| Formula | Symmetry | Case | Functional | Remark | Result |
|---|---|---|---|---|---|
| Ni14RhGa | #44 | - | ML-r²SCAN | - | bulk modulus B_0 212 GPa |
| KSiSe3 | #2 | - | ML-r2SCAN+rVV10 | - | valence-band hole effective mass 1.36 m_e |
| Al3Pb gate on a-HfSiO4 | - | - | ML-r²SCAN | a learned potential made the glass; this method failed a lab check | WF_eff 4.00 eV |
| NbYZr6 | #123 | (001) slab | ML-r²SCAN | - | surface formation energy 1.36 J m⁻² |
| P63/mmc MoSe2(0001) on I-42d CuInS2(110) | - | - | ML-r2SCAN+rVV10 with HSE06 band edges | - | valence band offset of MoSe2 with respect to CuInS2 0.26 eV |
| ZnInAlO4 | #160 | missing Al atom | ML-HSE06 | further charges may be stable | (0/+) donor level above the valence band 0.94 eV |
| Gd3Ag3Se4S2 | R-3 | (0001) surface | ML-r²SCAN | - | surface formation energy 0.42 J m⁻² |
| α-Ta(110) covered by fcc Rh(100) | - | - | ML-r2SCAN+rVV10 | this method failed a lab check | work of separation (WoS) 6.54 J m⁻² |